Rough figures, taken from calculations and perturbed at random

crystal	space group	system	theory	remark	result
Si	Fd-3m	interstitial Pt in the 0 charge state, diamond-cubic	approximate r2SCAN	-	hopping barrier for long-range diffusion (in all three dimensions) 0.41 eV
monoclinic Ga2O3	-	F occupying one O site as a nearest neighbour of Li on the Ga sublattice	approximate HSE06	-	E(+2/+1) − E_VBM 0.69 eV
Y3Al5O12	Ia-3d	Hf migration by the interstitial mechanism, garnet, charge +2	approximate r2SCAN	-	kinetic barrier to long-range diffusion (in all three dimensions) 2.35 eV
α-quartz SiO2	-	F on O's site next to Mg on Si's site	approximate HSE06	the host may rearrange around F_O(0); the host may rearrange around Mg_Si(0)	binding energy for all-neutral constituents 6.46 eV
monoclinic HfO2	P21/c	complex of magnesium at a hafnium site and a lithium interstitial	approximate HSE06	the host may rearrange around Mg_Hf–Li_i(+1)	association energy for Mg_Hf(0) + Li_i(+1) → Mg_Hf–Li_i(+1) 0.92 eV
ZrO2	P21/c	F hopping via vacancies, monoclinic, on O's site, paired with a vacancy of O, charge +3	approximate HSE06	The guest and the vacancy have formal charges of one sign, so they may repel, and be kept together only by the definition	hopping barrier for long-range diffusion (within the (1 0 0) plane) 0.91 eV
zinc-blende SiGe	-	first-neighbour pair formed by one Sb atom in place of a host Si atom and the P-on-Si substitution, an ordered alloy	approximate HSE06	P_Si(+1) can rearrange into a lower defect	binding energy, neutral complex from neutral partners 0.03 eV
zinc-blende GaAs	F-43m	vacancy left by a missing As atom immediately neighbouring a single In atom replacing Ga	approximate HSE06	v_As can rearrange into a lower defect	binding energy for In_Ga(0) + v_As(+1) → In_Ga–v_As(+1) 0.13 eV